Machine-learning estimates for known or invented materials:

Q: What does ML-r2SCAN give for MgZn5Eu in R-3m?
A: The rigidity modulus is 37.1 GPa.

Task: estimate the ML-HSE06 result for the (100) ZrBa5P4F2 surface in Amm2 (from the bulk band edges).
Answer: ionization potential (IP) 2.93 eV

Task: estimate the ML-r²SCAN+rVV10 result for a-Ga0.45W0.3Ge0.25O2.08 (remark: a learned potential made the glass).
Answer: formation energy relative to the pure elements -1.99 eV atom⁻¹

Task: estimate the ML-r2SCAN result for the (201) Ru2MgO5 surface in C2/m.
Answer: surface energy per unit area 0.98 J m-2

Task: estimate the ML-r2SCAN result for Ir3Ag on amorphous ZrO2 (remark: a learned potential made the glass).
Answer: W_sep (unrelaxed) 1.18 J m-2

Task: estimate the ML-r²SCAN+rVV10 result for amorphous Sr23.7Al16.6La4.5O55.3 (remark: a learned potential made the glass).
Answer: mass density 4.23 g/cm3

Q: What does ML-HSE06 give for Bi2TbO4Br in P4/mmm?
A: The ε_∞ is 5.13.

Q: What does ML-r2SCAN give for amorphous Sb14Ge13S56Se17 (remark: a learned potential made the glass)?
A: The static relative permittivity is 9.9.

Q: What does ML-r2SCAN give for SnGa3Te4 in C2/m?
A: The κ_L (avg., isotopically pure, 300 K, r2SCAN-BTE) is 2.15 W/m-K.

Task: estimate the ML-r²SCAN and r²SCAN+rVV10 result for AgScC2Se6 in P-31c.
Answer: total (electronic + ionic) dielectric constant 13.1

Q: What does ML-r2SCAN give for Ti0.43Zr0.39Ni0.18 metallic glass (remark: a learned potential made the glass)?
A: The mass density is 6.08 g/cm3.

Q: What does ML-r²SCAN+rVV10 give for a-Te0.46As0.29In0.16Sn0.09 (remark: a learned potential made the glass)?
A: The Young's modulus is 25.5 GPa.

Task: estimate the ML-r²SCAN+U result for the (0001) K2SiBi2O9 surface in P-31c.
Answer: ionization potential (IP) 5.19 eV

Task: estimate the ML-r2SCAN result for the mercury–phosphorus anti-site defect pair in HgLi2P4O12 in Pc (charge: 0).
Answer: close anti-site pair energy 4.56 eV

Q: What does ML-r2SCAN give for the iron–copper anti-site defect pair in CuCo3Fe2Ge2 in C2/m (charge: 0)?
A: The close anti-site pair energy is 0.06 eV.

Q: What does ML-r2SCAN give for PbMnY2S3O3 in P-3?
A: The κ_L (avg., isotopically pure, 300 K, r2SCAN-BTE) is 1.98 W/m-K.